Approximate values: calculated results with some random noise added.

For Hᵢ–Hᵢ in α-BeO, we find the approximate r2SCAN metastable (0/+) charge transition level above the VBM to be about 1.69 eV.
In approximate r2SCAN, the metastable (−/0) charge transition level above the VBM associated with Mg_Si–Zr_Si in alpha-quartz SiO₂ (#154) (remark: Mg_Si–Zr_Si(0) has rearranged away from the named sites; the host may rearrange around Mg_Si–Zr_Si(0)) is about 2.00 eV.
We report the approximate HSE06 metastable (2+/3+) charge transition level above the VBM for C_O–Mg_Hf in HfO₂ (#29) as 1.75 eV.
For Al_Hf–C_O in HfZrO₄ (#7, ordered alloy), the metastable (0/+) charge transition level above the VBM expected from approximate PBE0 is 3.89 eV.
In the approximate HSE06 description of Zr_Ga–V_O in β-Ga₂O₃ (remark: Zr_Ga–v_O(+3) has rearranged away from the named sites), the metastable (2+/3+) charge transition level above the VBM is 3.67 eV.
The entry for F on O's site next to N on O's site in HfO2 (Pca21) records the approximate r2SCAN metastable (2−/−) charge transition level above the VBM as 4.73 eV.
For Al_Hf–Si_Hf in HfZrO₄ (#7, ordered alloy), we find the approximate HSE06 metastable (2−/−) charge transition level above the VBM to be 5.4 eV.
